{"formula": "4H-SiC with an a-Dy0.6Al0.4O1.5 overlayer", "xc": "ML-r²SCAN with hybrid band edges", "remark": "a learned potential made the glass; this method failed a lab check; 4f levels left out", "conduction band offset (Dy0.6Al0.4O1.5 relative to 4H-SiC) [eV]": 0.51}
{"formula": "amorphous Ho0.7Mg0.3O1.35 on GaN", "xc": "ML-r²SCAN with hybrid band edges", "remark": "a learned potential made the glass; this method failed a lab check; 4f levels left out", "conduction band offset (Ho0.7Mg0.3O1.35 relative to GaN) [eV]": 1.25}